Estimates for ideal, clean interfaces

When Pd4S (001)/polar orthorhombic ZrO2 (100) is calculated with ML-predicted r2SCAN+rVV10 (remark: this method failed a lab check: work of separation), the work of separation W_sep is 1.43 J/m².
We ran ML-predicted r2SCAN+rVV10 on body-centered cubic W (110)/PtSi (101) and found that its work of separation W_sep is 4.13 J/m².